Estimates for ideal, clean interfaces

At the ML-r²SCAN+rVV10 level, a Sr₃P₂O₈(0001) (R-3m)/SrIn₂P₂(0001) (P6₃/mmc) junction shows a work of interfacial separation of 0.33 J/m2.
According to ML-r²SCAN+rVV10, a ZrTe(10-10) (P-6m2)/Sb₂Se₃(100) (Pnma) junction (remark: this method failed a lab check: work of separation) has a work of interfacial separation of 0.35 J/m2.
At the ML-r²SCAN+rVV10 level, a Ta₂Ni(101) (I4/mcm)/V₃B₂(100) (P4/mbm) junction shows a work of interfacial separation of 5.63 J/m2.
At the ML-r²SCAN+rVV10 level, an Ar(100) (Fm-3m)/Sr₄As₂O(001) (I4/mmm) junction shows a work of interfacial separation of 0.11 J/m2.
At the ML-r²SCAN+rVV10 level, a BaNb₄O₆(100) (P4/mmm)/Rh(100) (Fm-3m) junction shows a work of interfacial separation of 4.09 J/m2.
At the ML-r²SCAN+rVV10 level, a Pt(100) (Fm-3m)/CdTe(100) (F-43m) junction (remark: this method failed a lab check: work of separation) shows a work of interfacial separation of 2.59 J/m2.
At the ML-r²SCAN+rVV10 level, a CrN(100) (Fm-3m)/ScF₃(110) (Pm-3m) junction shows a work of interfacial separation of 0.96 J/m2.
At the ML-r²SCAN+rVV10 level, a Ta₂B(101) (I4/mcm)/NiAs(10-11) (P6₃/mmc) junction shows a work of interfacial separation of 4.15 J/m2.
At the ML-r²SCAN+rVV10 level, a Ru(10-11) (P6₃/mmc)/ZnGeN₂(100) (Pna2₁) junction (remark: this method failed a lab check: work of separation) shows a work of interfacial separation of 2.78 J/m2.
According to ML-r²SCAN+rVV10, a Ti₂InN(10-10) (P6₃/mmc)/Rb₂ZnCl₄(011) (Pnma) junction (remark: this method failed a lab check: work of separation) has a work of interfacial separation of 0.46 J/m2.
At the ML-r²SCAN+rVV10 level, a Cu₂ZnGeS₄(001) (I-42m)/AlP(100) (F-43m) junction shows a work of interfacial separation of 2.04 J/m2.
According to ML-r²SCAN+rVV10, a Ta₃S₂(010) (Aem2)/ZrSiSe(001) (P4/nmm) junction has a work of interfacial separation of 0.29 J/m2.
According to ML-r²SCAN+rVV10, a SnSe(100) (Pnma)/LiZnP(110) (F-43m) junction has a work of interfacial separation of 0.54 J/m2.
According to ML-r²SCAN+rVV10, an InTe(111) (Fm-3m)/RbLaO₂(10-14) (R-3m) junction (remark: this method failed a lab check: work of separation) has a work of interfacial separation of 0.52 J/m2.
According to ML-r²SCAN+rVV10, the Os(0001)/baddeleyite-structured HfO₂(001) interface (remark: this method failed a lab check: a work of adhesion's change between two substrates) has a work of separation (WoS) of 1.57 J/m2.
At the ML-r²SCAN+rVV10 level, a Nb₂B₃(010) (Cmcm)/Ni₂Si(101) (Pnma) junction shows a work of interfacial separation of 4.4 J/m2.
According to ML-r²SCAN+rVV10, a LaPb₃(111) (Pm-3m)/Ti₂GaC(0001) (P6₃/mmc) junction has a work of interfacial separation of 2.84 J/m2.
According to ML-r²SCAN+rVV10, a Bi(01-12) (R-3m)/RbTbS₂(10-14) (R-3m) junction (remark: this method failed a lab check: work of separation) has a work of interfacial separation of 0.35 J/m2.
At the ML-r²SCAN+rVV10 level, P-3m1 PtSe2(0001) on I4/mmm Ca4As2O(001) (remark: this method failed a lab check: work of separation) shows a work of interfacial separation of 0.65 J/m2.
At the ML-r²SCAN+rVV10 level, a NdCd(110) (Pm-3m)/BaTiO₃(11-20) (R3m) junction (remark: this method failed a lab check: work of separation) shows a work of interfacial separation of 2.18 J/m2.
According to ML-r²SCAN+rVV10, a ZrGe₂(010) (Cmcm)/AlGa₃N₄(010) (Cm) [wurtzite (11-20)] junction (remark: this method failed a lab check: work of separation) has a work of interfacial separation of 2.77 J/m2.
According to ML-r²SCAN+rVV10, a PtAl(111) (P2₁3)/In(101) (I4/mmm) junction has a work of interfacial separation of 2.43 J/m2.
According to ML-r²SCAN+rVV10, a TaS₂(0001) (P6₃/mmc)/ThCu₂P₂(0001) (P-3m1) junction (remark: this method failed a lab check: work of separation) has a work of interfacial separation of 0.79 J/m2.
At the ML-r²SCAN+rVV10 level, Na(110) on NaCl(001) (rock salt structure) (remark: this method failed a lab check: a work of adhesion's change between two substrates) shows a work of separation (WoS) of 0.19 J/m2.